ScV (Pm3̄m) by ML-DFT (r2SCAN) (remark: without LO-TO splitting) => maximum zone-center phonon frequency (no LO-TO splitting) 201 cm^-1
amorphous La97Lu3 oxynitride with 38% N by ML-DFT (r2SCAN) (remark: a learned potential made the glass) => static relative permittivity 27.7